Machine-learning estimates, not calculations

rhombohedral LaAlO3, Co(i)-Be(Al) by ML-predicted DFT-HSE06 => binding energy (positive if they attract) (Be_Al(0) + Co_i(+3) → Be_Al–Co_i(+3)) 0.99 eV
corundum Al2O3 [No. 167], Se(i) diffusion, doubly positive by ML-estimated DFT-HSE06 => migration barrier 2.37 eV
rutile SnO2 [No. 136], Co(i) diffusion, net charge 0 by ML-estimated DFT-HSE06 => migration barrier 0.32 eV
4H-SiC, Na(i)-S(C) by surrogate DFT-HSE06 (remark: shallow levels aren't counted) => transition level below conduction band (+3/+2) 1.23 eV